Formula & Space group & System & Method & Result \\
\hline
Ga2TeS4 & I4/m & - & ML-r2SCAN+rVV10 & average LTC at room temperature excluding isotope scattering, from r2SCAN Boltzmann transport calculations 6.9 W m⁻¹ K⁻¹ \\
Ag3VSeS3 & R3m, rhombohedral & at 300 K & ML-r²SCAN & lattice thermal conductivity κ_pure of isotopically pure material 1.23 W m⁻¹ K⁻¹ \\
AgAl3As2S2 & P-4m2 & at 300 K & ML-r²SCAN & lattice thermal conductivity κ_pure of isotopically pure material 3.08 W m⁻¹ K⁻¹ \\
LiScI4 & C2/m & at 300 K & ML-r2SCAN+rVV10 & lattice thermal conductivity κ_pure of isotopically pure material 1.04 W m⁻¹ K⁻¹ \\
BiSbSe3S & Cm & at 300 K & ML-r2SCAN+rVV10 & lattice thermal conductivity κ_pure of isotopically pure material 1.15 W m⁻¹ K⁻¹ \\
DyRuTeO6 & P-31c & at 300 K & ML-r2SCAN+U & lattice thermal conductivity κ_pure of isotopically pure material 8.1 W m⁻¹ K⁻¹ \\
ordered Mg0.2Zn0.8O & Imm2, orthorhombic & at 300 K & ML-r²SCAN & lattice thermal conductivity κ_pure of isotopically pure material 32.1 W m⁻¹ K⁻¹ \\
YAsS3 & P21/m, monoclinic & - & ML-r2SCAN+D4 & average LTC at room temperature excluding isotope scattering, from r2SCAN Boltzmann transport calculations 3.6 W m⁻¹ K⁻¹ \\
SrCoO2Br & Cmcm, orthorhombic & at 300 K & ML-r2SCAN+U & lattice thermal conductivity κ_pure of isotopically pure material 6.5 W m⁻¹ K⁻¹ \\
In2BiTe2AuSe3 & Pnma, orthorhombic & - & ML-r2SCAN+rVV10 & average LTC at room temperature excluding isotope scattering, from r2SCAN Boltzmann transport calculations 0.50 W m⁻¹ K⁻¹ \\
Pr2SeO2 & P-3m1, trigonal & - & ML-r²SCAN & average LTC at room temperature excluding isotope scattering, from r2SCAN Boltzmann transport calculations 12.1 W m⁻¹ K⁻¹ \\
HoNS & Pnma, orthorhombic & at 300 K & ML-r²SCAN & lattice thermal conductivity κ_pure of isotopically pure material 6.9 W m⁻¹ K⁻¹ \\
NiSc2O4 & Fd-3m, cubic & - & ML-r²SCAN & average LTC at room temperature excluding isotope scattering, from r2SCAN Boltzmann transport calculations 17.0 W m⁻¹ K⁻¹ \\
Ag2Al2Se3S & C2 & - & ML-r2SCAN+rVV10 & average LTC at room temperature excluding isotope scattering, from r2SCAN Boltzmann transport calculations 0.66 W m⁻¹ K⁻¹ \\
Ga3AsO7 & R3m, rhombohedral & - & ML-r²SCAN & average LTC at room temperature excluding isotope scattering, from r2SCAN Boltzmann transport calculations 5.9 W m⁻¹ K⁻¹ \\
MgPtO3 & R-3, rhombohedral & - & ML-r2SCAN+rVV10 & average LTC at room temperature excluding isotope scattering, from r2SCAN Boltzmann transport calculations 24.7 W m⁻¹ K⁻¹ \\
Ga2Si2O7 & P21/c, monoclinic & - & ML-r²SCAN & average LTC at room temperature excluding isotope scattering, from r2SCAN Boltzmann transport calculations 9.6 W m⁻¹ K⁻¹ \\
C18H10Cl2N2 & I4132 & temperature: 300 & ML-r2SCAN+rVV10 & average LTC at room temperature excluding isotope scattering, from r2SCAN Boltzmann transport calculations 1.56 W m⁻¹ K⁻¹ \\
Sr3SnO & Pm-3m, cubic & at 300 K & ML-r²SCAN & lattice thermal conductivity κ_pure of isotopically pure material 3.8 W m⁻¹ K⁻¹ \\
CuP2O6 (copper metaphosphate) & C2/c, monoclinic & - & ML-r²SCAN & average LTC at room temperature excluding isotope scattering, from r2SCAN Boltzmann transport calculations 2.25 W m⁻¹ K⁻¹ \\
BaSrCaSnSe4 & R3m, rhombohedral & - & ML-r2SCAN+rVV10 & average LTC at room temperature excluding isotope scattering, from r2SCAN Boltzmann transport calculations 1.69 W m⁻¹ K⁻¹ \\
ordered Cs1.6K2.4MgBr6 & R-3c, rhombohedral & at 300 K & ML-r2SCAN+U+rVV10 & lattice thermal conductivity κ_pure of isotopically pure material 0.33 W m⁻¹ K⁻¹ \\
ScTe2 & C2/m, monoclinic & at 300 K & ML-r²SCAN & lattice thermal conductivity κ_pure of isotopically pure material 3.7 W m⁻¹ K⁻¹ \\
SrLu2TeF6 & C2, monoclinic & at 300 K & ML-r²SCAN & lattice thermal conductivity κ_pure of isotopically pure material 1.50 W m⁻¹ K⁻¹ \\
BaFeIrS4 & I-42m & at 300 K & ML-r²SCAN & lattice thermal conductivity κ_pure of isotopically pure material 2.58 W m⁻¹ K⁻¹ \\
Ra3CdSi2O8 & P-3m1, trigonal & - & ML-r²SCAN & average LTC at room temperature excluding isotope scattering, from r2SCAN Boltzmann transport calculations 1.33 W m⁻¹ K⁻¹ \\
Ca2CePbO6 & Fm-3m, cubic & - & ML-r²SCAN & average LTC at room temperature excluding isotope scattering, from r2SCAN Boltzmann transport calculations 3.3 W m⁻¹ K⁻¹ \\
SrCoN3 & C2/m & at 300 K & ML-r²SCAN & lattice thermal conductivity κ_pure of isotopically pure material 1.77 W m⁻¹ K⁻¹ \\
ordered CdTe0.25Se0.75 & R3m, rhombohedral & - & ML-r2SCAN+rVV10 & average LTC at room temperature excluding isotope scattering, from r2SCAN Boltzmann transport calculations 3.5 W m⁻¹ K⁻¹ \\
LaMoO3 & R-3c & at 300 K & ML-r2SCAN+U & lattice thermal conductivity κ_pure of isotopically pure material 2.54 W m⁻¹ K⁻¹ \\
NaTaMo2Si6N12 & P63/mcm, hexagonal & temperature: 300 & ML-r²SCAN & average LTC at room temperature excluding isotope scattering, from r2SCAN Boltzmann transport calculations 67 W m⁻¹ K⁻¹ \\
La2ScSbO7 & Imma, orthorhombic & at 300 K & ML-r²SCAN & lattice thermal conductivity κ_pure of isotopically pure material 3.3 W m⁻¹ K⁻¹ \\